Properties predicted by machine learning for known or invented materials (not simulated directly).

With ML-r2SCAN+rVV10 shifted to the HSE06 gap, we obtain for RbYMgCl6 (P-31c, no. 163) a 589 nm refractive index of 1.65.

Calculations on Zr4CoBi2 (I4/mcm) with ML-r2SCAN meta-GGA yield a cohesive energy of the solid of 4.98 eV per atom.

Calculations on CuBiSbO5 (P-1, no. 2) with ML-r2SCAN meta-GGA yield a Fröhlich coupling constant α for holes of 5.6.

Calculations on ScZn5Ga17Ir2 (R3) with ML-r2SCAN meta-GGA yield a density of states at the Fermi level of 0.310 per eV per atom.

Calculations on Sc5As3 (P63/mcm) with ML-r2SCAN+rVV10 yield a highest plasma frequency ω_p in any direction of 2.86 eV.

Calculations on YInTe2 (P63/mmc) with ML-r2SCAN+rVV10 yield an E-modulus of 53 GPa.

Calculations on Na3Cu4F12 (Im-3, no. 204) with ML-r2SCAN meta-GGA yield a P(E_F) of -86 %.

Calculations on Mg3VRh4 (P4/mmm, no. 123) with ML-r2SCAN meta-GGA yield an imaginary permittivity ε″ at 633 nm of 27.2.